At the ML-HSE06 level, Au2IrO3 (P2) shows an estimated band gap of 0.13 eV. According to ML-r2SCAN, the CoRh$_{9}$Ir$_{2}$(103) surface (P4/mmm, no. 123) has a surface energy σ of 2.51 J m-2.